Estimates, from a fitted model

Each compound, then its ML-estimated electrical resistivity [microhm-centimetres]
Mo3Mn2C: 85
Ti4Mn2O: 110
La0.8Tm0.2: 77
tetragonal Ni2YB2N (I4/mmm, tetragonal): 40.4
Nb3Ge2: 76
SrGePt2: 37.3
SnHf3N: 103
hexagonal AuTiSi (P63mc, hexagonal): 105
PIrAu: 51
Au2EuSb2: 67
Ag9Mg3Eu2As7: 120
Co4Ge13Pt3: 49.6
Ca3MnNd2Pb3: 119
CCd2: 43.0
K0.95Co1.395Ni0.465Se2: 206
Be2Sr: 37.7
Y3Ni0.99Rh0.01: 264
hexagonal PtLi2As (P63/mmc, hexagonal): 58
ZrTeCu: 88
Ni12Sb4S13: 100
IrIn3Eu2: 109
SrBAu: 57
Dy4SnCu (F-43m): 150
InCa3C: 106
tetragonal Ni2CsS2 (I4/mmm, tetragonal): 189
cubic Ir2CsO6 (Fd-3m, cubic): 386
Pr0.9Fe4As0.96Sb11.04: 201
ErNi2B2Hf: 52
SmFe2Si2: 98
orthorhombic Nb2H (C222, orthorhombic): 23.3
BGa2Mo2 (P63/mmc): 46.8
Nd2Nb5Sb4: 103